{"formula": "Mg3RuO6", "sg": "R-3", "xc": "ML-DFT (r2SCAN)", "maximum atomic magnetic moment μ_max [μ_B]": 1.06}
{"formula": "AlB6Hf2", "sg": "P6/mmm", "xc": "ML-DFT (r2SCAN)", "C13 [GPa]": 93}
{"formula": "Be4MgS5", "sg": "R3m", "case": "magnesium on the beryllium site, defect formation energy minimized over growth conditions", "xc": "ML-r2SCAN+rVV10 with HSE06 band edges", "remark": "further charges may be stable", "charge-state +2 formation energy (E_F at the VB maximum) [eV]": 1.11}
{"formula": "La3Y8Zn4Pt9", "sg": "P-3m1", "xc": "ML-DFT (r2SCAN)", "550 nm reflectance [%]": 53.7}
{"formula": "Co2MnTi", "sg": "P-3", "xc": "ML-DFT (r2SCAN)", "electrical resistivity times electron mean free path (ρ·λ) for transport along the best axis [×10⁻¹⁶ Ω m²]": 18.4}
{"formula": "Bi10La5Sb3Y", "sg": "Pm", "xc": "ML-r2SCAN+rVV10", "550 nm reflectance [%]": 54.3}
{"formula": "SrSc4Al4TiO15", "sg": "Pmma", "xc": "ML-r2SCAN shifted to the HSE06 gap", "ideal solar cell efficiency for a 0.5 μm thick absorber with direct absorption only [%]": 0.1}
{"formula": "MgCaO2", "sg": "R-3m", "xc": "ML-DFT (r2SCAN)", "constant-volume specific heat (Cv, 298 K) [J/(g K)]": 0.824}